CeAu2In4 (space group Pnma, orthorhombic) | ML-r2SCAN meta-GGA | bulk resistivity at room temperature: 47 μΩ·cm
Zr5Sb2 (space group Cmcm), neutral Zr vacancy, Zr-rich | ML-r2SCAN+rVV10 | defect formation enthalpy ΔHf: 1.24 eV
CsFe2Se3 (space group Cmcm, orthorhombic), (001) face | ML-r2SCAN+rVV10 | valence band maximum below the vacuum level: 4.59 eV
NbPd3 on Si(001) | ML-r2SCAN meta-GGA | specific interface energy γi: -0.11 J m⁻²